Surrogate-model predictions

## B2 VTc(100) on rhombohedral TlBiTe2(0001)
ML-estimated r²SCAN+rVV10 results
remark: this method failed a lab check: work of separation
work of separation per unit area: 2.16 J/m²